Surrogate-model predictions

| crystal | functional | remark | ideal work of separation [J m⁻²] |
|---|---|---|---|
| P42/mnm MgH2(110) on Cmcm TlI(010) | ML-predicted r2SCAN+rVV10 | - | 0.33 |
| Fm-3m Ac(110) on Im-3m Fe(110) | ML-predicted r2SCAN+rVV10 | - | 2.51 |
| orthorhombic ScSi(010)/fcc Au(110) stack | ML-predicted r2SCAN+rVV10 | - | 3.14 |
| NaCl-type ThSe(100)/rhombohedral Ti5Al2C3(0001) stack | ML-predicted r2SCAN+rVV10 | - | 2.27 |
| Pb(001) on Al2SiO5(001) (andalusite structure) | ML-predicted r2SCAN+rVV10 | this method failed a lab check: a work of adhesion's change between two substrates | 0.43 |
| cubic ScPt3(100)/tetragonal HfO2(100) stack | ML-predicted r2SCAN+rVV10 | this method failed a lab check: work of separation | 1.81 |
| P63mc PbI2(0001) on Pm-3m ScF3(110) | ML-predicted r2SCAN+rVV10 | - | 0.17 |
| trigonal TiSe2(0001)/cubic FeCo(110) stack | ML-predicted r2SCAN+rVV10 | - | 1.46 |
| face-centered cubic Ag(111)/monoclinic Pt3Si(10-1) stack | ML-predicted r2SCAN+rVV10 | - | 2.38 |
| triclinic HfZrO4(001) [baddeleyite (001)]/rhombohedral KPrO2(10-14) stack | ML-predicted r2SCAN+rVV10 | - | 1.44 |
| CuAu(101)/baddeleyite-structured ZrO2(001) stack | ML-predicted r2SCAN+rVV10 | this method failed a lab check: a work of adhesion's change between two substrates | 1.05 |
| hcp Tl(10-10)/γ-AgI(110) stack | ML-predicted r2SCAN+rVV10 | this method failed a lab check: work of separation | 0.47 |
| hexagonal Sr(10-11)/hexagonal Ru(10-11) stack | ML-predicted r2SCAN+rVV10 | - | 2.37 |
| Al(001) on Al-ended Ti3AlC2(0001) (312 MAX structure) | ML-predicted r2SCAN+rVV10 | this method has passed no lab check, and failed one on pairs that react | 2.26 |
| Fm-3m PbSe(110) on Pnma SrCaGe(100) | ML-predicted r2SCAN+rVV10 | - | 1.08 |
| tetragonal Sr4P2O(001)/cubic PbTe(100) stack | ML-predicted r2SCAN+rVV10 | - | 0.9 |
| trigonal La2O2S(0001)/cubic Tl2PtCl6(110) stack | ML-predicted r2SCAN+rVV10 | - | 0.29 |
| hexagonal Ru(10-10)/orthorhombic Ca3SiO(100) stack | ML-predicted r2SCAN+rVV10 | this method failed a lab check: work of separation | 2.28 |
| tetragonal Mo5Ge3(101)/hexagonal SrAg5(11-21) stack | ML-predicted r2SCAN+rVV10 | - | 2.53 |
| cubic Laves phase YNi2(111)/cubic LaPt2(111) stack | ML-predicted r2SCAN+rVV10 | - | 3.24 |
| hexagonal C(0001)/cubic InP(111)A stack | ML-predicted r2SCAN+rVV10 | this method failed a lab check: work of separation | 0.34 |
| Ni(111)/rutile-structured SiO2(100) stack | ML-predicted r2SCAN+rVV10 | this method failed a lab check: a work of adhesion's change between two substrates | 0.59 |
| cubic LaSn3(110)/body-centered tetragonal In(101) stack | ML-predicted r2SCAN+rVV10 | - | 1.15 |
| cubic HfB12(110)/orthorhombic Sc2S3(001) stack | ML-predicted r2SCAN+rVV10 | this method failed a lab check: work of separation | 1.77 |